Machine-learning estimates, not calculations

Pbam Ru5Si3(010) on P-6m2 WC(10-11) / ML-predicted r2SCAN+rVV10 / interfacial work of separation 4.9 J m-2
Pnma HfSi(001) on P63/mmc Co(10-11) / ML-predicted r2SCAN+rVV10 / interfacial work of separation 3.4 J m-2